Task: estimate the ML-r2SCAN+rVV10 result for single-layer PtS2 on a Ti2CCl2 electrode.
Answer: unrelaxed W_sep 0.24 J/m²

Q: What does ML-r2SCAN+rVV10 give for monolayer phosphorene on PdBi2?
A: The unrelaxed W_sep is 0.42 J/m².

Task: estimate the ML-r2SCAN+rVV10 result for monolayer Sb2Te3 on Zr(10-10).
Answer: unrelaxed W_sep 4.74 J/m²

Q: What does ML-r2SCAN+rVV10 give for single-layer GeS on an Ag(100) electrode?
A: The unrelaxed W_sep is 0.82 J/m².